Machine-learning estimates for possibly hypothetical materials (not calculations):

| Compound | Space group | System | Functional | Remark | Result |
|---|---|---|---|---|---|
| Zr2GaC | R-3m, #166 | - | ML-DFT (r2SCAN) | - | Drude plasma energy ħΩ_p 4.1 eV |
| Ce(111) on top of NbC(110) | - | - | ML-r2SCAN+rVV10 | this method failed a lab check | interfacial cleavage energy 4.3 J m-2 |
| wurtzite-stannite Cu2MgSiSe4 | - | Ga replacing Si (Ga_Si), in the growth that favours it most | ML-r2SCAN with HSE06 band edges | further charges may be stable | formation energy ΔEf with the Fermi level at the center of the bandgap 0.0 eV |
| a-SiO2/Re3Zn interface | - | - | ML-DFT (r2SCAN) | a learned potential made the glass; this method failed a lab check | effective metal work function 4.0 eV |
| TiTa2Nb(1 0 3) surface | P4/mmm, #123 | - | ML-DFT (r2SCAN) | - | workfunction 4.2 eV |
| NaCu7Ga8O16 | C2/m, #12 | - | ML-DFT (r2SCAN) | - | hole effective mass mp* 3 m_0 |
| KCu(SO4)F | C2/c, #15 | - | ML-DFT (r2SCAN) | without LO-TO splitting | highest phonon wavenumber at q = 0 (without LO–TO splitting) 1195 cm⁻¹ |
| Y8Ti2FeNi | P4/mmm, #123 | - | ML-r2SCAN+rVV10 | - | formation energy per atom 0.1 eV/atom |
| YAu2ZnAl2 | P-3m1, #164 | neutral Al-site vacancy (V_Al), Al-rich | ML-DFT (r2SCAN) | - | E_form 1.2 eV |
| Pb(001) on Ta2O5(110) (B-type pentoxide structure) | - | - | ML-r2SCAN+rVV10 | this method failed a lab check | interfacial cleavage energy 0.5 J m-2 |
| amorphous Ta68Hf22Si10 oxide | - | - | ML-r2SCAN+rVV10 | a learned potential made the glass | Young's modulus of elasticity 95 GPa |
| Mn5NiSb3 | C2/m | - | ML-DFT (r2SCAN) | - | estimated band gap 0.0 eV |